ML estimates for materials that may not exist

rhombohedral CPt3S8 in R-3m | ML-r2SCAN+rVV10 | hole density-of-states effective mass 5.7 mₑ
C18H11Ta3O2 in R-3m | ML-r2SCAN+rVV10 | hole density-of-states effective mass 4.6 mₑ
triclinic C6H8GdNO9Mo in P-1 | ML-r2SCAN+rVV10 | hole density-of-states effective mass 8.0 mₑ
triclinic C12H15N3Sb in P-1 | ML-r2SCAN+rVV10 | hole density-of-states effective mass 6.6 mₑ
NiAlF5 in C2/c | ML-r2SCAN+U | hole density-of-states effective mass 15.4 mₑ
PbFrF5 in P-1 | ML-r2SCAN+rVV10 | hole density-of-states effective mass 15.0 mₑ
rhombohedral NaO12P3Si2 in R-3c | ML-r2SCAN meta-GGA | hole density-of-states effective mass 3.17 mₑ
trigonal Cl9Ga2Tl3 in P-3m1 | ML-r2SCAN+U+rVV10 | hole density-of-states effective mass 5.1 mₑ
Pb2AlTaO6 in Fm-3m | ML-r2SCAN meta-GGA | hole density-of-states effective mass 2.31 mₑ
tetragonal F6IrNa2 in P42/mnm | ML-r2SCAN meta-GGA | hole density-of-states effective mass 14.2 mₑ
tetragonal CoGa2Rb5Se in P4/mmm | ML-r2SCAN+rVV10 | hole density-of-states effective mass 7.0 mₑ
monoclinic K3O10S2V in P21 | ML-r2SCAN meta-GGA | hole density-of-states effective mass 24.5 mₑ
triclinic MnO6SSe2Sm in P-1 | ML-r2SCAN+U | hole density-of-states effective mass 8.4 mₑ
monoclinic Ga10O20SnSr3 in C2/m | ML-r2SCAN meta-GGA | hole density-of-states effective mass 7.3 mₑ
orthorhombic Cu2GeS2Se2Zn in Pmn21 | ML-r2SCAN meta-GGA | hole density-of-states effective mass 1.10 mₑ
tetragonal Ba5In2O8 in I4/mmm | ML-r2SCAN meta-GGA | hole density-of-states effective mass 2.60 mₑ
orthorhombic BLi2O3Rb in Pnma | ML-r2SCAN meta-GGA | hole density-of-states effective mass 9.0 mₑ
Mg4HgSe5 in P3m1 | ML-r2SCAN+rVV10 | hole density-of-states effective mass 2.57 mₑ
CaCu2F8 in I422 | ML-r2SCAN meta-GGA | hole density-of-states effective mass 9.6 mₑ
cubic Fr2I6NaSc in Fm-3m | ML-r2SCAN+rVV10 | hole density-of-states effective mass 4.5 mₑ
PtO(NO3)2 in I-4 | ML-r2SCAN+rVV10 | hole density-of-states effective mass 12.7 mₑ
rhombohedral As2Nd2NiO7 in R32 | ML-r2SCAN meta-GGA | hole density-of-states effective mass 4.6 mₑ
NaCr3Se5 in C2/m | ML-r2SCAN meta-GGA | hole density-of-states effective mass 1.67 mₑ
triclinic Ac2NbO8Tl in P-1 | ML-r2SCAN meta-GGA | hole density-of-states effective mass 5.6 mₑ
monoclinic AgF8GaHg2 in C2/m | ML-r2SCAN meta-GGA | hole density-of-states effective mass 11.7 mₑ
monoclinic LiRb2Sb2Ti in Cc | ML-r2SCAN+rVV10 | hole density-of-states effective mass 12.5 mₑ
orthorhombic LaO8Se2V in Aem2 | ML-r2SCAN meta-GGA | hole density-of-states effective mass 3.21 mₑ
triclinic C10H22AsOs in P-1 | ML-r2SCAN+rVV10 | hole density-of-states effective mass 12.4 mₑ
triclinic FeHg2I8Sr in P-1 | ML-r2SCAN meta-GGA | hole density-of-states effective mass 4.0 mₑ
rhombohedral BaGe2K2O6 in R-3m | ML-r2SCAN meta-GGA | hole density-of-states effective mass 6.1 mₑ
cubic BrSTa in F-43m | ML-r2SCAN meta-GGA | hole density-of-states effective mass 14.4 mₑ
trigonal Gd5H2CBr6Cl3 in P3m1 | ML-r2SCAN+rVV10 | hole density-of-states effective mass 5.3 mₑ